# ML estimates for real and hypothetical materials (not simulated directly)

Formula  Space group  Case  Theory  Remark  (0/-) defect level below the bottom of the conduction band [eV]
Cu2HfTe2Se  #12  N_Te center  ML-r2SCAN with HSE06 band edges  further charges may be stable  0.88